# Output of a DFT surrogate for possibly hypothetical materials

Within ML-r²SCAN+rVV10, amorphous Zr20.6Nb9.3Al2.3O67.8 (remark: a learned potential made the glass) is found to have a mass density of 5.15 g/cc.
amorphous Al26.6B16.3O42.9N14.3 was studied in ML-r²SCAN+rVV10 (remark: a learned potential made the glass), where its mass density equals 2.75 g/cc.
Within ML-r²SCAN+rVV10, amorphous Ta70Co20Zr10 oxide (remark: a learned potential made the glass) is found to have a mass density of 7.21 g/cc.
Within ML-r²SCAN+rVV10, amorphous Zn9Ag12Sb79 (remark: a learned potential made the glass) is found to have a mass density of 6.53 g/cc.
Within ML-r²SCAN+rVV10, amorphous Sc/P-doped HfO2 (8 cation % Sc and 5 cation % P) (remark: a learned potential made the glass) is found to have a mass density of 8.73 g/cc.
amorphous Ti20.6Si5.3Ta4Y3.3O66.8 was studied in ML-r²SCAN+rVV10 (remark: a learned potential made the glass), where its mass density equals 4.39 g/cc.
amorphous La46Si41Ti13 oxide was studied in ML-r²SCAN+rVV10 (remark: a learned potential made the glass), where its mass density equals 4.65 g/cc.
amorphous Si15.5Ga11.3Sn8.5O64.8 was studied in ML-r²SCAN+rVV10 (remark: a learned potential made the glass), where its mass density equals 4.03 g/cc.